# Learned estimates of DFT results for known or invented materials

NiPdF5 in No. 2 was studied in ML-r²SCAN+U and HSE06, where its normal-incidence reflectance below the band gap equals 0.085.
Within ML-DFT-HSE06, ZnInGaTe2S2 in No. 5 is found to have a normal-incidence reflectance below the band gap of 0.201.
Mo9Se8S4O6 in No. 91 was studied in ML-r²SCAN and r²SCAN+rVV10, where its normal-incidence reflectance below the band gap equals 0.283.
ordered Cd2In0.5Ga0.5AsS2 in No. 8 was studied in ML-r²SCAN and r²SCAN+rVV10, where its normal-incidence reflectance below the band gap equals 0.216.
Within ML-DFT-HSE06, SrCaTi2O6 in C2 is found to have a normal-incidence reflectance below the band gap of 0.136.
Bi2Ga2Cr2O9 in No. 55 was studied in ML-r²SCAN+U and HSE06, where its normal-incidence reflectance below the band gap equals 0.126.
Within ML-DFT-HSE06, MnTi(SO4)3 in R3c is found to have a normal-incidence reflectance below the band gap of 0.070.
Within ML-DFT-r2SCAN, Tb2ZnS4 in No. 62 is found to have a normal-incidence reflectance below the band gap of 0.164.
Within ML-DFT-r2SCAN, Li2SrSiO4 in P63cm is found to have a normal-incidence reflectance below the band gap of 0.0625.
Mg3In6Se2S4O6 in No. 2 was studied in ML-r²SCAN and r²SCAN+rVV10, where its normal-incidence reflectance below the band gap equals 0.157.
Ca2Sb2Se5 in No. 164 was studied in ML-r²SCAN and r²SCAN+rVV10, where its normal-incidence reflectance below the band gap equals 0.280.
MgAl2SiGe2SeO9 in P-3 was studied in ML-DFT-HSE06, where its normal-incidence reflectance below the band gap equals 0.0654.